A fitted model's guesses for possibly hypothetical materials (not calculations):

We ran ML-HSE06 hybrid DFT on an Al_Sn center in Ca2TiSnSi2O10 [No. 2] (remark: further charges may be stable) and found that its E(0/-) - E_VBM is 1.23 eV.